crystal & space group & system & method & result \\
\hline
SrLaO₂(O₂) & Cm, No. 8 & - & ML-r2SCAN & Debye temperature of the mean phonon frequency 524 K \\
Ti3V3Co2Sb6Ru4 & P-6 & - & ML-r2SCAN & unscreened plasma energy of free electrons 1.66 eV \\
V₆SnSb & Pm3̄, No. 200 & - & ML-r2SCAN & permittivity at 633 nm (ε2) 31.8 \\
PdFe3O8 & C2/m & - & ML-r²SCAN+U & elastic constant (C13) 52 GPa \\
Ca₄Nb₄Pd₃PtC₄ & Fm3̄m, No. 225 & - & ML-r2SCAN & elastic constant (C11) 248 GPa \\
La₂Eu₄Ge₃O₂ & I4/mmm, No. 139 & - & ML-r2SCAN & log moment slope with log volume 0.03 \\
FeICl₅ & C2/c, No. 15 & - & ML-r²SCAN+U+rVV10 & distance to the next valence band of its spin 0.073 eV \\
magnesium orthoborate & C2/m, No. 12 & - & ML-r²SCAN+rVV10 shifted to the HSE06 gap & birefringence at 589 nm 0.084 \\
Ba₂FeTi₂O₇ & P4̄2₁m, No. 113 & - & ML-r²SCAN+U and HSE06 & largest harvesting figure 1.18 GPa \\
Ba₂IrCu₃Bi₄ & P4̄m2, No. 115 & - & ML-r²SCAN+rVV10 & resistivity times mean free path along worst axis 75 ×10⁻¹⁶ Ω m² \\
Sn5Pt3 & P63/mcm & - & ML-r2SCAN & interband ε2 (1 eV) 49.0 \\
RbLuO₂ & R3̄m, No. 166 & at a temperature of 300 K & ML-r2SCAN & lattice thermal conductivity 9.1 W/(m K) \\